Machine-learning estimates, not calculations

ML-estimated HSE06 predicts that the Cl_i defect with substitutional Fe on the Ga site as its nearest neighbour in beta-Ga2O3 in C2/m has a defect-pair binding energy for Fe_Ga(-1) + Cl_i(-1) → Fe_Ga–Cl_i(-2) of 0.23 eV. ML-predicted HSE06 gives a Zr_Ge substitution beside a Ti_Ge substitution in quartz-type GeO2 a binding energy with pair and constituents neutral of 0.05 eV. ML-predicted HSE06 predicts that the N interstitial in the first coordination shell of one Ni atom in an interstitial position in monoclinic HfO2 in P21/c has a reaction energy gain for N_i(-1) + Ni_i(0) → N_i–Ni_i(-1) of 0.94 eV. ML-HSE06 gives Re replacing a Si atom next to the Si vacancy in ZrSiO4 in I41/amd a defect-pair binding energy for Re_Si(+1) + v_Si(-4) → Re_Si–v_Si(-3) of 1.46 eV. ML-estimated HSE06 gives an O_i interstitial beside a K interstitial in α-quartz SiO2 a defect-pair binding energy for K_i(+1) + O_i(+1) → K_i–O_i(+2) of -0.76 eV. ML-estimated HSE06 predicts that As on the Hf site next to Mg substituting for Zr in Hf0.5Zr0.5O2 in hafnia's polar orthorhombic form, with Hf and Zr in alternate (001) planes has an association energy for As_Hf(-3) + Mg_Zr(-2) → As_Hf–Mg_Zr(-5) of -0.49 eV. surrogate HSE06 predicts that a single Ti atom replacing Y and Si on the Y sublattice on neighbouring sites in cubic Y2O3 in Ia-3 has an energy lowering upon pairing, Si_Y(0) + Ti_Y(0) → Si_Y–Ti_Y(0) of 0.91 eV. estimated HSE06 predicts that tellurium in place of one oxygen atom next to a copper interstitial in α-Al2O3 has a binding energy with the Fermi level at the conduction band's bottom of 1.03 eV. ML-predicted HSE06 predicts that a Na interstitial beside a V_Ga vacancy in wurtzite GaN in P63mc has a binding energy (positive if they attract) (v_Ga(0) + Na_i(+1) → v_Ga–Na_i(+1)) of 1.01 eV. surrogate HSE06 predicts that an Al_Si substitution next to substitutional Au on the Si sublattice in diamond cubic Si in Fd-3m has a pair binding energy (Al_Si(-1) + Au_Si(+1) → Al_Si–Au_Si(0)) of 1.14 eV. ML-estimated HSE06 predicts that the Li_Mo-Y_Mo pair in bulk 2H-MoS2 has a binding energy for all-neutral constituents of 1.25 eV. estimated HSE06 predicts that an extra, interstitial Cu atom beside N at an As site in cubic GaAs has a neutral complex dissociation energy of 0.32 eV. estimated HSE06 predicts that the Br-on-O substitution with an extra Li atom between lattice sites as its nearest neighbour in wurtzite ZnO has a binding energy (positive if they attract) (between neutral defects) of -0.36 eV. estimated HSE06 gives the first-neighbour pair formed by a single Be atom replacing Al and a single Na interstitial in B3 AlAs a binding energy (Fermi level at the valence band's top) of 0.51 eV. surrogate HSE06 predicts that the Ba_Zr-Ca_Zr complex in monoclinic ZrO2 has a binding energy for Ba_Zr(+1) + Ca_Zr(0) → Ba_Zr–Ca_Zr(+1) of 1.45 eV. estimated HSE06 predicts that interstitial F with the Au-on-Si substitution as its nearest neighbour in 3C-SiC has a binding energy (positive if they attract) (Au_Si(-1) + F_i(+1) → Au_Si–F_i(0)) of 1.32 eV. ML-HSE06 gives the Ga_Sn-Zr_Sn pair in litharge-type SnO a binding energy for E_F pinned at the valence band's top of 0.03 eV. surrogate HSE06 predicts that a N atom occupying an As site next to Sn at an In site in CuAu-I ordered InGaAs2 (an ordered alloy) has a binding energy with pair and constituents neutral of -0.1 eV. ML-HSE06 predicts that S occupying one Te site adjacent to Be at an interstitial site in ZnTe in F-43m has a reaction energy gain for S_Te(0) + Be_i(+2) → S_Te–Be_i(+2) of 0.23 eV. ML-HSE06 predicts that one P atom in place of a host B atom with substitutional C on the B site as its nearest neighbour in BN in F-43m has a binding energy associated with C_B(+1) + P_B(+2) → C_B–P_B(+3) of -1.61 eV. ML-HSE06 gives the Sc_Sr-Si_Ti pair in tetragonal SrTiO3 a charge-conserving binding energy for Sc_Sr(+1) + Si_Ti(0) → Sc_Sr–Si_Ti(+1) of -0.07 eV. ML-estimated HSE06 predicts that Al replacing a Si atom next to Ge at a Si site in hafnon, HfSiO4 has a binding energy with pair and constituents neutral of 0.07 eV. estimated HSE06 predicts that Si on Ga's site next to interstitial Cu in zinc-blende GaP has a binding energy (positive if they attract) (between neutral defects) of 1.28 eV. surrogate HSE06 predicts that Be at a site normally held by Cu and a single Hf atom replacing Cu side by side in cuprite Cu2O has a binding energy with the Fermi level at the conduction band's bottom of -1.33 eV. ML-predicted HSE06 predicts that the Al_In-Lu_In pair in bixbyite In2O3 in Ia-3 has a reaction energy gain for Al_In(+1) + Lu_In(0) → Al_In–Lu_In(+1) of 0.12 eV. ML-predicted HSE06 gives Pd on Ge's site next to S on Ge's site in germanium a neutral binding energy of 1.6 eV. ML-predicted HSE06 gives the Zr_Ti-F_i complex in anatase TiO2 a charge-conserving binding energy for Zr_Ti(0) + F_i(-1) → Zr_Ti–F_i(-1) of 0.1 eV. ML-HSE06 predicts that the nearest-neighbour pair of Cl occupying one Sb site and an extra K atom between lattice sites in cubic GaSb has a binding energy (positive if they attract) (between neutral defects) of 0.44 eV. estimated HSE06 gives the W-on-Ce substitution as a nearest neighbour of Al occupying one Ce site in fluorite CeO2 a binding energy (positive if they attract) (between neutral defects) of 2.63 eV. surrogate HSE06 gives a complex of a vacant N site and the N monovacancy at nearest-neighbour separation in wurtzite AlN a binding energy (positive if they attract) (v_N(+2) + v_N(+3) → v_N–v_N(+5)) of -1.88 eV. ML-HSE06 gives Cl on O's site next to interstitial F in hexagonal La2O3 a binding energy for Cl_O(+1) + F_i(-1) → Cl_O–F_i(0) of 0.58 eV. estimated HSE06 gives the N_S-Ti_Zn complex in zinc-blende ZnS a pair binding energy (N_S(-1) + Ti_Zn(+2) → N_S–Ti_Zn(+1)) of 1.55 eV.